ML estimates for known or invented materials (not calculations)

With ML-r²SCAN+rVV10 with HSE06 band edges, we obtain for P42/mnm FeGa3(001) on Cmcm SnSe(010) a hole barrier from FeGa3 into SnSe of -0.15 eV. Calculations on the RuIn3(101) (P42/mnm)/BAs(110) (F-43m) heterointerface with ML-r²SCAN+rVV10 with HSE06 band edges yield a hole barrier from RuIn3 into BAs of 0.11 eV. With ML-r²SCAN+rVV10 with HSE06 band edges, we obtain for the CaMg2As2(0001) (P-3m1)/SnO2(100) (P42/mnm) heterointerface, lattice match 2 a hole barrier from CaMg2As2 into SnO2 of 3.30 eV. With ML-r²SCAN+rVV10 with HSE06 band edges, we obtain for the PtP2(110) (Pa-3)/KLaS2(0001) (R-3m) heterointerface a hole barrier from PtP2 into KLaS2 of -0.74 eV. With ML-r²SCAN+rVV10 with HSE06 band edges, we obtain for Pbam PbZrO3(100) on I-42m Ag2BaGeS4(001), fit 2 a hole barrier from PbZrO3 into Ag2BaGeS4 of -0.72 eV. With ML-r²SCAN+rVV10 with HSE06 band edges, we obtain for P4/nmm LaCuOS(102) on P42/mnm FeF2(101) a hole barrier from LaCuOS into FeF2 of 0.62 eV. Calculations on the BaSiN2(010) (Cmce)/SnTe(110) (Fm-3m) heterointerface with ML-r²SCAN+rVV10 with HSE06 band edges yield a hole barrier from BaSiN2 into SnTe of -0.11 eV. With ML-r²SCAN+rVV10 with HSE06 band edges, we obtain for Fm-3m CdF2(111) on P-3m1 Ag2BaS2(0001) a hole barrier from CdF2 into Ag2BaS2 of -3.73 eV.